Estimates, from a fitted model

# ML-estimated thermal conductivity λ [W/(m K)]; ML-estimated volume per atom [Å³]; ML-estimated melting point [K]
Al4Ge3O12 | 8.3, 11.4, 1800
Ca0.65Sr0.35O | 8.7, 14.9, 2700
Cs2SnF6 | 1.68, 19.8, 920
AgGaTe1.98S0.02 | 1.39, 30, 1000
CoMnK | 9.0, 26, 860
Ga2Se1.08Te1.92 [F-43m, #216] | 2.03, 29, 1100
SrBa2Sb2 | 1.36, 42, 1500
NiFeAs | 2.88, 12.7, 1200
GaGeTe3 | 1.04, 30, 840
Cd2TiPr3Sb7 | 7.4, 27, 1400
BiCdK | 1.34, 35, 800
LiY0.26Lu0.74F4 | 3.82, 11.7, 1100
GaLaBaS4 | 1.10, 26, 1600
RbKSe [Pnma, #62] | 1.26, 37, 1000
Si0.99Ge0.01 | 64, 20, 1600
K3P5O14 | 1.85, 14.6, 900
SnZrSb | 19.3, 23, 1600
SnFeTe3 | 1.51, 28, 920
Tl2Se3 | 0.54, 28, 650
RbSrF3 | 2.37, 20, 1400
PbS2 | 1.46, 24, 1000
TaLaCa2O6 [C2/m, #12] | 2.14, 13.8, 2500
Cd2Si | 7.4, 22, 850
Ga2CdGeS6 | 1.49, 22, 1200